Rough figures, taken from calculations and perturbed at random

[approximate DFT-HSE06] carbon (C) (space group Fd-3m), pair made of a substitutional Be atom and a substitutional O atom: binding energy (positive if they attract) (Be_C(-1) + O_C(+1) → Be_C–O_C(0)) = 5.36 eV
[approximate DFT-HSE06] 4H-SiC (space group P63mc), Si on C's site next to interstitial O: binding energy (positive if they attract) (between neutral defects) = 1.14 eV
[approximate DFT-HSE06] rhombohedral LaAlO3 (space group R-3c), Hf on Al's site next to Hf on Al's site (remark: the host may rearrange around Hf_Al–Hf_Al(0)): binding energy (positive if they attract) (Hf_Al(+1) + Hf_Al(+1) + 2 e⁻ → Hf_Al–Hf_Al(0)) = 0.62 eV
[approximate DFT-HSE06] 2H-MoS2 (space group P63/mmc), Cl on S's site next to Ta on Mo's site: binding energy (positive if they attract) (Cl_S(+1) + Ta_Mo(-1) → Cl_S–Ta_Mo(0)) = 0.91 eV
[approximate DFT-HSE06] hexagonal gallium nitride, pair made of a Li atom occupying a Ga lattice site and a Zn atom occupying a Ga lattice site (remark: the host may rearrange around Li_Ga–Zn_Ga(+1); a lower state of Li_Ga–Zn_Ga(+1) may be missing): binding energy (positive if they attract) (Fermi level at the valence band's top) = 1.41 eV
[approximate DFT-HSE06] tetragonal germanium dioxide, pair made of an As atom occupying a Ge lattice site and an O vacancy defect: binding energy (positive if they attract) (between neutral defects) = 1.71 eV
[approximate DFT-HSE06] o-hafnium oxide (space group Pca21), pair made of a C atom occupying an O lattice site and a Si atom occupying a Hf lattice site (remark: the host may rearrange around C_O–Si_Hf(+6); C_O–Si_Hf(+6) may not be converged; the host may rearrange around C_O(+6); C_O(+6) may not be converged): binding energy (positive if they attract) (C_O(+6) + Si_Hf(0) → C_O–Si_Hf(+6)) = 2.03 eV
[approximate DFT-HSE06] alpha-Al2O3 (space group R-3c), Ga on Al's site next to Y on Al's site: binding energy (positive if they attract) (Ga_Al(0) + Y_Al(+1) → Ga_Al–Y_Al(+1)) = -0.46 eV